Estimated by a model fitted to DFT

tetragonal CuGaS2(101) with a hexagonal NiAs(10-11) overlayer by ML-estimated r2SCAN+rVV10 (remark: this method failed a lab check: work of separation) → work of separation 1.3 J/m²
Pm-3m CuAu3(110) on P-3m1 Ba3MgNb2O9(11-20) by ML-estimated r2SCAN+rVV10 (remark: this method failed a lab check: work of separation) → work of separation 1.2 J/m²
orthorhombic RbO(011) with a cubic KZnF3(100) overlayer by ML-estimated r2SCAN+rVV10 → work of separation 0.4 J/m²
trigonal HfTe2(0001) with a tetragonal TiAlN2(001) [rock salt (100)] overlayer by ML-estimated r2SCAN+rVV10 → work of separation 1.2 J/m²
I4/mcm Nb5Ge3(110) on P41212 SiO2(001) by ML-estimated r2SCAN+rVV10 (remark: this method failed a lab check: work of separation) → work of separation 2.5 J/m²
cubic ZrOS(110) with a cubic CoCr2O4(110) overlayer by ML-estimated r2SCAN+rVV10 → work of separation 1.9 J/m²
orthorhombic VB(010) with a monoclinic NbSb2(20-1) overlayer by ML-estimated r2SCAN+rVV10 → work of separation 3.1 J/m²
Pm-3m TbMg(100) on P63/mmc La(0001) by ML-estimated r2SCAN+rVV10 → work of separation 1.8 J/m²
tetragonal CuInSe2(101) with a rhombohedral KYS2(0001) overlayer by ML-estimated r2SCAN+rVV10 → work of separation 0.3 J/m²
V-terminated V3Si(111) (A15 structure)–Au(111) interface by ML-estimated r2SCAN+rVV10 (remark: this method has passed no lab check, and failed one on pairs that react) → work of separation 3.4 J/m²
Pnnm InS(100) on Pnma CaSnO3(010) by ML-estimated r2SCAN+rVV10 → work of separation 0.8 J/m²
rhombohedral LiNbO3(11-20) with a tetragonal ScVO4(110) overlayer by ML-estimated r2SCAN+rVV10 → work of separation 1.3 J/m²
TiC(001) (rock salt structure)–Cr(110) interface by ML-estimated r2SCAN+rVV10 (remark: this method has passed no lab check, and failed one on pairs that react) → work of separation 3.5 J/m²
tetragonal TiGa3(112) with a monoclinic NbTe2(10-1) overlayer by ML-estimated r2SCAN+rVV10 → work of separation 0.9 J/m²
cubic TiCoSb(100) with a tetragonal ZrSiS(001) overlayer by ML-estimated r2SCAN+rVV10 (remark: this method failed a lab check: work of separation) → work of separation 1.6 J/m²
hexagonal SrAg5(0001) with a 3C-Ag(100) overlayer by ML-estimated r2SCAN+rVV10 → work of separation 2.1 J/m²